| compound | space group | case | theory | remark | result |
|---|---|---|---|---|---|
| NbBr4 | C2/m | - | ML-r²SCAN and r²SCAN+rVV10 | - | high-frequency relative permittivity 5.28 |
| Cu2GeTe3 | Imm2 | - | ML-r²SCAN+rVV10 | - | estimated electronic band gap 0.00 eV |
| gold(111) (Fm-3m)/ScAlN₂(010) (Pmc2₁) [wurtzite (10-10)] | - | - | ML-r²SCAN+rVV10 with HSE06 band edges | this method failed a lab check | n-type Schottky barrier 2.74 eV |
| 1L tungsten disulfide supported on nickel(111) | - | - | ML-r²SCAN+rVV10 with HSE06 band edges | this method failed a lab check | n-type Schottky barrier 0.82 eV |
| orthorhombic Sr₃Sn₂O₇ | Cmcm | Sr hopping between interstitial positions, ion charge: 2, path: the easiest | ML-r²SCAN on a learned potential's paths | - | migration barrier 1.16 eV |
| yttrium iodide (0001) (R-3)/cadmium sulfide (110) (F-43m) junction | - | - | ML-r²SCAN+rVV10 with HSE06 band edges | - | valence band offset of YI₃ with respect to CdS -0.33 eV |
| Cmcm Fe3Al2Si4(001) on P3221 SiO2(10-10) | - | - | ML-r²SCAN+rVV10 | this method failed a lab check | ideal work of separation (W_sep) 2.93 J m-2 |
| Gd3Y5Lu12Pa4O40 | P1 | - | ML-GW (G₀W₀@r²SCAN) | - | estimated electronic band gap 5.53 eV |
| K2Cu2HfTe4 | C222 | interstitial Te, in the growth that favours it most | ML-r²SCAN+rVV10 with HSE06 band edges | further charges may be stable | formation energy (EF = Eg/2) 1.37 eV |
| rhombohedral Li₄Sc₃PuS₈ | R-3m | - | ML-r²SCAN+U and HSE06 | - | high-frequency relative permittivity 5.85 |
| orthorhombic BaY₄Se₆ | Cmcm | - | ML-HSE06 | - | estimated electronic band gap 0.00 eV |
| orthorhombic CsMgVO₄ | Cmcm | - | ML-r2SCAN | - | low-frequency dielectric constant 8.3 |
| hexagonal Mn₃Ni | P6₃/mmc | (0001) slab | ML-r2SCAN | - | electron work function 4.60 eV |
| chromium aluminum carbide (0001) (P6₃/mmc)/zinc oxide (11-20) (P6₃mc) | - | - | ML-r²SCAN+rVV10 with HSE06 band edges | this method failed a lab check | n-type Schottky barrier -0.07 eV |
| amorphous B84La16 oxynitride with 25% N | - | - | ML-r2SCAN | a learned potential made the glass | dielectric constant κ (static) 7.9 |
| Hf₀.₅₅Ba₀.₃₈B₀.₀₇O₁.₅₈₅ glass | - | - | ML-r²SCAN+rVV10 | a learned potential made the glass | mass per unit volume 7.08 g/cm3 |